Estimates from a network trained on simulations for real and hypothetical materials (not calculations).

We ran ML-r²SCAN+rVV10 on Cu5Se3 (space group P21212) and found that its elastic constant C13 is 60 GPa.
When La2CoInBi (space group P4/mmm) is calculated with ML-r²SCAN+rVV10, the elastic constant C13 is 36 GPa.
We ran ML-DFT (r2SCAN) on SrU2Fe4Si3Ge9 (space group Cm) and found that its elastic constant C13 is 44 GPa.
When praseodymium stannate (space group P21) is calculated with ML-DFT (r2SCAN), the elastic constant C13 is 110 GPa.
When BaTiVZnCr2O9 (space group P3m1) is calculated with ML-r²SCAN+U, the elastic constant C13 is 96 GPa.
We ran ML-DFT (r2SCAN) on Be2Sn2As3P (space group C2) and found that its elastic constant C13 is 42 GPa.
When Mg2Ga2Sb (space group P63/mmc) is calculated with ML-DFT (r2SCAN), the elastic constant C13 is 31 GPa.
When diarsenic trisulfide (space group P21/c) is calculated with ML-r²SCAN+rVV10, the elastic constant C13 is 13 GPa.
We ran ML-DFT (r2SCAN) on LaAg5Sn (space group P4/mmm) and found that its elastic constant C13 is 64 GPa.
We ran ML-DFT (r2SCAN) on PtNbZn2 (space group P4/mmm) and found that its elastic constant C13 is 155 GPa.
We ran ML-DFT (r2SCAN) on V3Rh3Pt2 (space group Pmmm) and found that its elastic constant C13 is 176 GPa.
When Hf4ZrRh (space group P4/mmm) is calculated with ML-DFT (r2SCAN), the elastic constant C13 is 97 GPa.
When Be9Fe2N8 (space group C2/m) is calculated with ML-DFT (r2SCAN), the elastic constant C13 is 82 GPa.
When Sc4IrAg2Zn (space group R-3m) is calculated with ML-DFT (r2SCAN), the elastic constant C13 is 66 GPa.
We ran ML-DFT (r2SCAN) on Ba4Li8Sn3O19 (space group P63/mmc) and found that its elastic constant C13 is 47 GPa.
When La9Sn16Rh3Au5 (space group Pbca) is calculated with ML-DFT (r2SCAN), the elastic constant C13 is 53 GPa.
We ran ML-DFT (r2SCAN) on La3RuAl3Zn2 (space group P-62m) and found that its elastic constant C13 is 54 GPa.
We ran ML-DFT (r2SCAN) on Sr6(BV4O16)(VO4) (space group I-4c2) and found that its elastic constant C13 is 51 GPa.
When Ba5In6Ge9Ir5 (space group Cmc21) is calculated with ML-DFT (r2SCAN), the elastic constant C13 is 48 GPa.
When Ca28Sc14NiN9 (space group P21/m) is calculated with ML-DFT (r2SCAN), the elastic constant C13 is 20 GPa.
We ran ML-DFT (r2SCAN) on ZnNi2As2 (space group C2/m) and found that its elastic constant C13 is 84 GPa.
When Ti2W2C3 (space group P21/m) is calculated with ML-DFT (r2SCAN), the elastic constant C13 is 173 GPa.
When NbW3Te2 (space group Imma) is calculated with ML-DFT (r2SCAN), the elastic constant C13 is 31 GPa.
We ran ML-r²SCAN+rVV10 on cerium tritelluride (space group C2221) and found that its elastic constant C13 is 20 GPa.
When Dy3InS6 (space group Pnnm) is calculated with ML-DFT (r2SCAN), the elastic constant C13 is 57 GPa.
When Na2SrSi4 (space group I41/a) is calculated with ML-DFT (r2SCAN), the elastic constant C13 is 19 GPa.
When BaCoAuP (space group P4/nmm) is calculated with ML-DFT (r2SCAN), the elastic constant C13 is 45 GPa.
We ran ML-DFT (r2SCAN) on Y14Si19 (space group R-3c) and found that its elastic constant C13 is 46 GPa.
We ran ML-DFT (r2SCAN) on MgAgGe4 (space group C2/m) and found that its elastic constant C13 is 43 GPa.
We ran ML-r²SCAN+rVV10 on BaSrCuGe (space group R3m) and found that its elastic constant C13 is 6 GPa.
When Ti2AgC (space group P63/mmc) is calculated with ML-DFT (r2SCAN), the elastic constant C13 is 69 GPa.
We ran ML-DFT (r2SCAN) on TaNbIr3Os4Au3 (space group P4/mmm) and found that its elastic constant C13 is 197 GPa.